| crystal | symmetry | functional | bulk modulus [GPa] |
|---|---|---|---|
| LaYNi<sub>2</sub>Ge<sub>2</sub> | P-3m1 | ML-r²SCAN | 99 |
| SrCuGaTe3 | P21/m | ML-r2SCAN+rVV10 | 40 |
| Ni2MnGeO6 | Pna21 | ML-r2SCAN+U | 198 |
| Mg<sub>2</sub>V<sub>3</sub>Al<sub>3</sub> | I-42d | ML-r²SCAN | 82 |
| CdTeI<sub>6</sub> | P-31c | ML-r2SCAN+rVV10 | 14 |
| Sc<sub>3</sub>Hf<sub>2</sub>TiN<sub>6</sub> | C2/m | ML-r²SCAN | 246 |
| FeTi<sub>4</sub>Te<sub>8</sub> | P3<sub>1</sub> | ML-r2SCAN+rVV10 | 43 |
| CaAl5In4PtAu7 | P21 | ML-GGA-PBEsol | 101 |
| Ca<sub>2</sub>LaSb<sub>3</sub>O<sub>11</sub> | Pn-3 | ML-r²SCAN | 143 |
| In<sub>3</sub>Ge<sub>2</sub>S<sub>7</sub> | Cmcm | ML-r²SCAN | 43 |
| Ca<sub>2</sub>TiTaN<sub>4</sub> | P2/m | ML-r²SCAN | 202 |
| Sc<sub>4</sub>C<sub>2</sub>AsS | P-6m2 | ML-r²SCAN | 126 |